# Learned estimates of DFT results for real and hypothetical materials (not simulated directly)

1. Mg4 Pd15 Y1 (space group P4/mmm): ML-r2SCAN meta-GGA unscreened plasma frequency 4.3 eV
2. R-3c NdAlO3(11-20)/F-43m ZnS(100) stack: ML-r2SCAN+rVV10 with HSE06 band edges (remark: 4f levels left out) barrier height for holes going from NdAlO3 to ZnS -1.9 eV
3. Ir (space group Fm-3m), dilute Bi solute: ML-r2SCAN meta-GGA heat of solution with respect to the pure elemental solute 3.0 eV
4. a-ZrO2 with a Hf3Bi metal gate: ML-r2SCAN meta-GGA (remark: a learned potential made the glass) unrelaxed work of adhesion 2.6 J/m²
5. amorphous Be0.5Si0.5O0.91N0.39 on 4H-SiC: ML-r2SCAN with hybrid band edges (remark: a learned potential made the glass; this method failed a lab check) electron tunneling barrier 2.3 eV
6. BaSnO3/KTaxNb1−xO3 (x = 0.75) heterojunction, strained to LaScO3 (001): an ML model of a dielectric-dependent hybrid + spin-orbit coupling (remark: this method failed a lab check) barrier height for electrons going from BaSnO3 to KTa0.75Nb0.25O3 0.3 eV
7. InP/In0.5Al0.5As0.8125P0.1875 heterojunction, strained to In0.25Ga0.75As (001): ML-HSE06 + spin-orbit coupling (remark: this method failed a lab check) barrier height for holes going from InP to In0.5Al0.5As0.8125P0.1875 -0.1 eV
8. Os1 Si24 Ta11 (space group C2): ML-r2SCAN meta-GGA resistivity ρ at 300 K 53 μΩ cm
9. P21/m PbTi3O7(001) on Pbam Ca2SnO4(010): ML-r2SCAN+rVV10 with HSE06 band edges barrier height for holes going from PbTi3O7 to Ca2SnO4 0.9 eV
10. Co4Pt5 (space group I4/mmm): ML-r2SCAN meta-GGA resistivity ρ at 300 K 7 μΩ cm
11. β-(AlxGa1−x)2O3 (x = 0.75)/β-(AlxIn1−x)2O3 (x = 0.75) heterojunction, strained to β-Ga2O3 (−201): an ML model of a dielectric-dependent hybrid + spin-orbit coupling (remark: this method failed a lab check) barrier height for holes going from β-Al1.5Ga0.5O3 to β-Al1.5In0.5O3 -0.3 eV
12. Ba2 Bi1 F1 (space group P2_1/c), vanadium dopant on a Bi site, under the most favorable growth conditions for the defect: ML-r2SCAN+rVV10 with HSE06 band edges (remark: further charges may be stable) ΔHf (EF = E_VBM + Eg/2) 2.3 eV
13. Mg4Zn2Sn2PbO12 (space group P3m1): ML-r2SCAN meta-GGA direction-averaged coefficient of linear thermal expansion (CLTE) at 300 K 7 ppm/K
14. In2Ta2O5 (space group Amm2): ML-DFT (PBEsol) shear modulus G 43 GPa
15. non-crystalline 59.5Ta2O5-18Nb2O5-19.8ZrO2-2.7La2O3 (mol%): ML-r2SCAN+rVV10 (remark: a learned potential made the glass) mass density 6.6 g/cm3
16. Mg2RhPd4Sb3 (space group F-43m): ML-r2SCAN meta-GGA formation energy per atom -0.5 eV/atom